ML estimates for real and hypothetical materials (not first-principles results).

ML-r²SCAN predicts that Pb3Ca on amorphous HfO2 (remark: a learned potential made the glass) has an unrelaxed W_sep of 1.6 J/m².

ML-r²SCAN gives the Cd3Al–a-SiO2 interface (remark: a learned potential made the glass; this method failed a lab check) an EWF of 3.8 eV.